These calculated values have been blurred a little, so none is exact

Compound  Space group  System  Functional  Remark  Result
rock-salt MgO  -  complex of fluorine in place of one oxygen atom and gallium on the magnesium site  approximate HSE06  -  ε(+2/0) − E_V 5.04 eV
zinc-blende GaSb  F-43m  nearest-neighbour pair of a vacancy on the Sb sublattice and H at an interstitial site  approximate HSE06  v_Sb–H_i(-1) can rearrange into a lower defect; v_Sb–H_i(-3) can rearrange into a lower defect; v_Sb–H_i can rearrange into a lower defect; at or just beyond a band edge in HSE06  ε(-1/-3) − E_V 1.07 eV
wurtzite GaN  P63mc  In on Ga's site next to a vacancy of N  approximate HSE06  -  fixed-charge binding energy for In_Ga(0) + v_N(+3) → In_Ga–v_N(+3) -0.21 eV
Si-I  -  first-neighbour pair formed by an interstitial O atom and O at an interstitial site  approximate HSE06  -  binding energy in the neutral charge state 0.46 eV